Ba₉CaCu₁₈O₃₂U₄ [No. 111] / ML-r2SCAN meta-GGA / elastic constant (C66) 37.7 GPa
AuGe₂Mg₂Sc₂Zn [No. 115] / ML-r2SCAN meta-GGA / elastic constant (C66) 39.9 GPa
Al₂BeSb₄Si₂ [No. 2] / ML-r²SCAN+rVV10 and r²SCAN / elastic constant (C66) 30.1 GPa
CCo₃MgO₉Tb [No. 62] / ML-r2SCAN meta-GGA / elastic constant (C66) 64.5 GPa
C₅La₄Mg₂Si₄Y₄ [No. 2] / ML-r2SCAN meta-GGA / elastic constant (C66) 47.1 GPa
Ba₂Ga₅Pd₅ [No. 47] / ML-r2SCAN meta-GGA / elastic constant (C66) 27.1 GPa
CaH₂O₄Th₂ [No. 96] / ML-r²SCAN+rVV10 and r²SCAN / elastic constant (C66) 53.4 GPa
Cr₄F₁₁O [No. 5] / ML-r²SCAN+U / elastic constant (C66) 61.1 GPa
NbSnZn₂ [No. 123] / ML-r2SCAN meta-GGA / elastic constant (C66) 76.6 GPa
KN₃Si₂ [No. 36] / ML-r2SCAN meta-GGA / elastic constant (C66) 97.8 GPa
La8ZnGa2 [C2/m] / ML-r2SCAN meta-GGA / elastic constant (C66) 16.2 GPa
Ag₃In₃LiO₈ [No. 2] / ML-r2SCAN meta-GGA / elastic constant (C66) 38.0 GPa
La2MnIS6 [P21/c] / ML-r2SCAN meta-GGA / elastic constant (C66) 21.5 GPa
Ba2V2O7 [I4/m] / ML-r2SCAN meta-GGA / elastic constant (C66) 22.9 GPa
K₂PdSe₂ [No. 71] / ML-r²SCAN+rVV10 / elastic constant (C66) 25.7 GPa
BaIn₂Sn₂ [No. 129] / ML-r2SCAN meta-GGA / elastic constant (C66) 9.6 GPa
Fe(BrH₃)₂C₂O₄ [No. 15] / ML-r²SCAN+U+rVV10 / elastic constant (C66) 7.9 GPa
BaCaO₄Rh [No. 11] / ML-r²SCAN+U / elastic constant (C66) 22.5 GPa
Ti6MnV5 [Immm] / ML-r2SCAN meta-GGA / elastic constant (C66) 43.8 GPa
YScRh3 [Cmcm] / ML-r2SCAN meta-GGA / elastic constant (C66) 51.5 GPa
Ca₂LaO₆Ru [No. 7] / ML-r2SCAN meta-GGA / elastic constant (C66) 75.9 GPa
Sc2ZrPd [Cm] / ML-r2SCAN meta-GGA / elastic constant (C66) 38.1 GPa
MgBeSe2 [Pmn21] / ML-r2SCAN meta-GGA / elastic constant (C66) 20.5 GPa
CdCsNaO₇P₂ [No. 26] / ML-r2SCAN meta-GGA / elastic constant (C66) 21.4 GPa